* UY2O6 [P2_1/c, monoclinic], Y vacancy (v(Y)) diffusion, ion charge: 3, path: the easiest: ML-r2SCAN on a learned potential's paths migration energy ΔE_m 2.20 eV
* Zn3RhSr [P4/nmm, tetragonal], Zn(i) migration, path: the easiest: ML-r2SCAN on a learned potential's paths migration energy ΔE_m 0.43 eV
* CdAgSI [Pmma, orthorhombic], Ag(i) migration, ion charge: 1, path: the easiest: ML-r2SCAN+rVV10 on a learned potential's paths migration energy ΔE_m 0.09 eV
* Al2BeSiP4 [I-42m, tetragonal], Al(i) migration, ion charge: 2, path: the easiest: ML-r2SCAN on a learned potential's paths migration energy ΔE_m 1.11 eV
* ZrCdO3 [R3m, rhombohedral], Cd vacancy (v(Cd)) diffusion, ion charge: 2, path: the easiest: ML-HSE06 on a learned potential's paths migration energy ΔE_m 1.78 eV
* ordered Hf0.5Zr0.5O2 [C2/m, monoclinic], O vacancy (v(O)) diffusion, ion charge: 2, path: the easiest: ML-r2SCAN on a learned potential's paths migration energy ΔE_m 0.70 eV
* ScMgLiTeO6 [P1, triclinic], O vacancy (v(O)) diffusion, ion charge: -2, path: the easiest: ML-r2SCAN on a learned potential's paths migration energy ΔE_m 0.97 eV
* Mg7Ba2F18 [P-1, triclinic], F vacancy (v(F)) diffusion, ion charge: -1, path: the easiest: ML-r2SCAN on a learned potential's paths migration energy ΔE_m 0.43 eV
* PuFeRa2O6 [Fm-3m, cubic], Ra vacancy (v(Ra)) diffusion, ion charge: 1, path: the easiest: ML-HSE06 on a learned potential's paths migration energy ΔE_m 3.68 eV
* PdAsO4 [Cm], O migration by the vacancy mechanism, path: the easiest: ML-r2SCAN on a learned potential's paths migration energy ΔE_m 1.04 eV
* In [I4_1/amd, tetragonal], In vacancy (v(In)) diffusion, path: the easiest: ML-r2SCAN on a learned potential's paths migration energy ΔE_m 0.14 eV
* IrLu6O12 [R-3, rhombohedral], Lu vacancy (v(Lu)) diffusion, ion charge: 3, path: the easiest: ML-r2SCAN on a learned potential's paths migration energy ΔE_m 2.42 eV
* Zn3P6O6N8 [P-3, trigonal], Zn vacancy (v(Zn)) diffusion, ion charge: 2, path: the easiest: ML-HSE06 on a learned potential's paths migration energy ΔE_m 1.06 eV
* Y2Se3 [Ia-3, cubic], Se vacancy (v(Se)) diffusion, ion charge: -2, path: the easiest: ML-r2SCAN on a learned potential's paths migration energy ΔE_m 1.26 eV
* Co5Dy3O12 [Ia-3d, cubic], Dy(i) migration, ion charge: 3, path: the easiest: ML-HSE06 on a learned potential's paths migration energy ΔE_m 2.57 eV
* SrIrInGa [R3m], Sr migration by the vacancy mechanism, path: the easiest: ML-r2SCAN on a learned potential's paths migration energy ΔE_m 1.04 eV
* ZrCdBi3O8 [P21/m], Cd migration by the interstitial mechanism, charge: 2, path: the easiest: ML-HSE06 on a learned potential's paths migration energy ΔE_m 0.61 eV
* ZnS [P6_3mc, hexagonal], S(i) migration, path: the easiest: ML-HSE06 on a learned potential's paths migration energy ΔE_m 0.51 eV
* MnRh2Si [I4/mmm, tetragonal], Rh vacancy (v(Rh)) diffusion, path: the easiest: ML-r2SCAN on a learned potential's paths migration energy ΔE_m 2.13 eV
* Be3B2O6 [Pnnm, orthorhombic], Be vacancy (v(Be)) diffusion, ion charge: 2, path: the easiest: ML-r2SCAN+U on a learned potential's paths migration energy ΔE_m 1.36 eV
* K2TiONI5 [Pnma], K migration by the vacancy mechanism, charge: 1, path: the easiest: ML-r2SCAN+rVV10 on a learned potential's paths migration energy ΔE_m 0.53 eV
* SiGe2Sb2Te10As [P-4m2, tetragonal], Ge(i) migration, path: the easiest: ML-r2SCAN+rVV10 on a learned potential's paths migration energy ΔE_m 0.52 eV
* Sc4C2BiSb [P-6m2, hexagonal], Bi(i) migration, path: the easiest: ML-r2SCAN on a learned potential's paths migration energy ΔE_m 0.34 eV
* CdSe [P3221], Cd migration by the vacancy mechanism, charge: 2, path: the easiest: ML-HSE06 on a learned potential's paths migration energy ΔE_m 0.56 eV
* NaC2N3 [P2_1/c, monoclinic], N vacancy (v(N)) diffusion, ion charge: -3, path: the easiest: ML-HSE06 on a learned potential's paths migration energy ΔE_m 0.82 eV
* Cr3Co [P-6m2, hexagonal], Cr vacancy (v(Cr)) diffusion, path: the easiest: ML-r2SCAN on a learned potential's paths migration energy ΔE_m 1.16 eV
* Nb2Cd2TeO10 [Pbca, orthorhombic], Cd(i) migration, ion charge: 2, path: the easiest: ML-r2SCAN on a learned potential's paths migration energy ΔE_m 0.83 eV
* BaTiP2Sr8 [C2/m, monoclinic], Ba(i) migration, ion charge: 2, path: the easiest: ML-r2SCAN on a learned potential's paths migration energy ΔE_m 0.45 eV
* MgP2 [P4_32_12, tetragonal], Mg vacancy (v(Mg)) diffusion, ion charge: 2, path: the easiest: ML-r2SCAN on a learned potential's paths migration energy ΔE_m 0.73 eV
* Rh2ThGe2 [I4/mmm, tetragonal], Th vacancy (v(Th)) diffusion, path: the easiest: ML-r2SCAN on a learned potential's paths migration energy ΔE_m 3.54 eV
* Ti4GaN3 [P6_3/mmc, hexagonal], N(i) migration, path: the easiest: ML-r2SCAN on a learned potential's paths migration energy ΔE_m 1.88 eV
* Zn2LuCa [Fm-3m, cubic], Zn(i) migration, path: the easiest: ML-r2SCAN on a learned potential's paths migration energy ΔE_m 0.14 eV